Rough figures, taken from calculations and perturbed at random

Q: What does approximate hybrid DFT (HSE06) give for C on Si's site next to interstitial Co in diamond cubic Si (Fd-3m)?
A: The binding energy of the complex (> 0 is attractive) for neutral defects is 0.78 eV.